Estimates for ideal, clean interfaces

| Compound | Theory | Remark | Work of separation [J/m²] |
|---|---|---|---|
| Fm-3m Ni(111) on I-43m Pd16S7(110) | ML-estimated r²SCAN+rVV10 | - | 3.11 |
| interface between Sb(0001) and rutile-type SnO2(100) | ML-estimated r²SCAN+rVV10 | this method failed a lab check: a work of adhesion's change between two substrates | 0.46 |
| hexagonal ZrB2(0001) grown on cubic LaRu2(100) | ML-estimated r²SCAN+rVV10 | - | 4.98 |
| monoclinic Pt5Se4(001) grown on tetragonal PdS(110) | ML-estimated r²SCAN+rVV10 | this method failed a lab check: work of separation | 0.79 |
| Pm-3n V3Sb(111) on I41/a HfGeO4(112) | ML-estimated r²SCAN+rVV10 | this method failed a lab check: work of separation | 2.98 |
| orthorhombic CrB(010) grown on cubic Cu3Au(100) | ML-estimated r²SCAN+rVV10 | - | 3.81 |
| hexagonal Ti2InN(0001) grown on trigonal Pr2O2Se(01-11) | ML-estimated r²SCAN+rVV10 | this method failed a lab check: work of separation | 2.12 |
| trigonal MgAl2C2(0001) grown on rhombohedral KLaO2(0001) | ML-estimated r²SCAN+rVV10 | - | 0.17 |
| cubic ScPd3(110) grown on TaN(10-10) (P-6m2) | ML-estimated r²SCAN+rVV10 | - | 2.48 |
| orthorhombic YGe3(001) grown on rhombohedral NaLuS2(0001) | ML-estimated r²SCAN+rVV10 | this method failed a lab check: work of separation | 0.81 |
| interface between Ta(110) and Si3N4(10−10) (β-silicon nitride type) | ML-estimated r²SCAN+rVV10 | this method failed its lab check | 3.43 |
| I41md NbP(101) on Fm-3m Cu(111) | ML-estimated r²SCAN+rVV10 | - | 2.96 |
| monoclinic Pt6Si5(001) grown on orthorhombic Mo2C(101) | ML-estimated r²SCAN+rVV10 | - | 4.23 |
| trigonal Se(10-10) grown on orthorhombic ScAlN2(010) [wurtzite (10-10)] | ML-estimated r²SCAN+rVV10 | - | 1.13 |
| orthorhombic ZnCl2(110) grown on orthorhombic YCuS2(100) | ML-estimated r²SCAN+rVV10 | - | 0.68 |
| L12 TmIn3(110) grown on face-centered cubic Au(111) | ML-estimated r²SCAN+rVV10 | - | 2.34 |
| tetragonal V8N(100) grown on orthorhombic GaO2H(100) | ML-estimated r²SCAN+rVV10 | this method failed a lab check: work of separation | 3.38 |
| α-V3S(110) grown on tetragonal InBi(001) | ML-estimated r²SCAN+rVV10 | - | 1.24 |
| orthorhombic Nb3B4(001) grown on hexagonal BaNiO3(10-10) | ML-estimated r²SCAN+rVV10 | this method failed a lab check: work of separation | 3 |
| interface between Au(001) and Si3N4(0001) (α-silicon nitride type) | ML-estimated r²SCAN+rVV10 | this method failed its lab check | 1.03 |
| face-centered cubic Pd(110) grown on hexagonal Co(0001) | ML-estimated r²SCAN+rVV10 | - | 3.45 |
| body-centered cubic Nb(100) grown on hexagonal close-packed Lu(10-10) | ML-estimated r²SCAN+rVV10 | - | 3.22 |
| tetragonal TiAl3(112) grown on L12-ordered CuAu3(111) | ML-estimated r²SCAN+rVV10 | - | 3.13 |
| cubic La(100) grown on monoclinic NdPO4(010) | ML-estimated r²SCAN+rVV10 | this method failed a lab check: work of separation | 1.38 |